Compound & Symmetry & Case & Method & Formation enthalpy [eV] \\
\hline
Na2ZnF4 & Fd-3m & neutral Zn vacancy, Zn-rich & ML-r2SCAN & 9.2 \\
Pt$_{9}$ScTa$_{2}$ & P4/mmm & neutral vacant Pt site, Pt-rich growth conditions & ML-r2SCAN & 1.2 \\
Ga$_{3}$Sc$_{5}$ & P6$_{3}$/mcm & neutral vacant Ga site, Ga-rich growth conditions & ML-r2SCAN & 2.2 \\
BaO$_{22}$SrTa$_{8}$ & C2/m & neutral vacant Ba site, Ba-rich growth conditions & ML-r2SCAN & 10.4 \\
Al$_{3}$PdY$_{10}$ & P6$_{3}$/mmc & neutral vacant Al site, Al-rich growth conditions & ML-r2SCAN & 2.1 \\
Ga$_{12}$Ge$_{6}$Si$_{2}$TiY$_{3}$ & Pmmn & neutral vacant Ti site, Ti-rich growth conditions & ML-r2SCAN & 2.2 \\
BiPS$_{3}$ & P$\bar{4}$m2 & neutral vacant Bi site, Bi-rich growth conditions & ML-r2SCAN & 1.7 \\
FGaO & P4/nmm & neutral vacant O site, O-rich growth conditions & ML-r2SCAN & 4.8 \\
Sr3Fe3Bi6Pd17Pt & P2/m & neutral Bi vacancy, Bi-rich & ML-r2SCAN & 1.6 \\
Cr$_{3}$NiS$_{6}$ & R$\bar{3}$ & neutral vacant Ni site, Ni-rich growth conditions & ML-r2SCAN & 1.4 \\
CS$_{2}$ & P$\bar{3}$m1 & neutral vacant C site, C-rich growth conditions & ML-r2SCAN & 0.4 \\
Mn$_{2}$N$_{4}$WZn & Pmn2$_{1}$ & neutral vacant N site, N-rich growth conditions & ML-r2SCAN & 3.1 \\
GeHfTa & P4/nmm & neutral vacant Hf site, Hf-rich growth conditions & ML-r2SCAN & 3.5 \\
Rh3Bi2Se2 & C2/m & neutral Bi vacancy, Bi-rich & ML-r2SCAN & 1.7 \\
Ga$_{7}$P$_{10}$ & R32 & neutral vacant P site, P-rich growth conditions & ML-r2SCAN & 1.9 \\
BaPd & Cmcm & neutral vacant Ba site, Ba-rich growth conditions & ML-r2SCAN & 2.8 \\
SrLa3Mo2Ru2O12 & Pmc21 & neutral O vacancy, O-rich & ML-r2SCAN & 4.5 \\
Ca$_{3}$O$_{7}$Sn$_{2}$ & I4/mmm & neutral vacant O site, O-rich growth conditions & ML-r2SCAN & 4.3 \\
Nb$_{3}$S$_{6}$Sc$_{2}$ & P6$_{3}$/mcm & neutral vacant Sc site, Sc-rich growth conditions & ML-r2SCAN & 3.1 \\
Sr2CaMgCl4F4 & I4/mcm & neutral F vacancy, F-rich & ML-r2SCAN & 7.1 \\
SeTa$_{2}$ & C2/m & neutral vacant Se site, Se-rich growth conditions & ML-r2SCAN & 3.3 \\
Ag$_{2}$Ge$_{7}$Y$_{3}$ & R$\bar{3}$m & neutral vacant Ag site, Ag-rich growth conditions & ML-r2SCAN & 0.0 \\
Cd$_{2}$Nb$_{6}$P$_{3}$S$_{9}$ & R3m & neutral vacant S site, S-rich growth conditions & ML-r2SCAN+rVV10 & 2.8 \\
Zn3CrN4 & Pmn21 & neutral Zn vacancy, Zn-rich & ML-r2SCAN & 4.3 \\